Machine-learning estimates, not calculations

Ni$_3$Sn$_4$ (001) on a HoS (100) substrate was studied in ML-predicted r2SCAN+rVV10, where its ideal work of separation equals 1.5 J m⁻².

BaAg$_5$ (10-10) on a CaGa$_4$O$_7$ (100) substrate was studied in ML-predicted r2SCAN+rVV10 (remark: this method failed a lab check: work of separation), where its ideal work of separation equals 2.01 J m⁻².